crystal, symmetry, case, method, remark, result
cubic ZnSe (110)/orthorhombic BaZnOS (110) heterojunction, -, -, ML-r2SCAN+rVV10 with HSE06 band edges, -, valence band offset Ev(ZnSe) − Ev(BaZnOS) 0.0 eV
Fm-3m SnTe(110) on R-3m B6P(10-11), -, -, ML-r2SCAN+rVV10, this method failed a lab check, work of separation 1.7 J/m²
Hf8TiNbN8, "P63/mmc, no. 194", "neutral vacancy on the nitrogen sublattice (V_N), N-rich growth conditions", ML-DFT-r2SCAN, -, E_form 3.0 eV
Os (0001) on TiB (101) (FeB type), -, -, ML-r2SCAN+rVV10, this method failed a lab check, work of separation 4.9 J/m²
WNi6Ag, P-3, (10-11) surface, an ML model of the study of adsorption in HSE06 (starting from r2SCAN's structures), -, S adsorption energy (HSE06) -2.4 eV
"amorphous In₂O₃–ZrO₂–ZnO (48.1 mol% In₂O₃, 32.6 mol% ZrO₂, 19.3 mol% ZnO)", -, -, ML-r2SCAN with HSE06's shift, a learned potential made the glass; this method failed a lab check, estimated E_Tauc 2.8 eV
Ni2InSb3, "C2/m, no. 12", "neutral vacancy on the antimony sublattice (V_Sb), Sb-rich growth conditions", ML-r2SCAN+rVV10, -, E_form 1.4 eV
AgBSe2, "Pna21, no. 33", -, ML-DFT-r2SCAN, -, me* 0.22 m0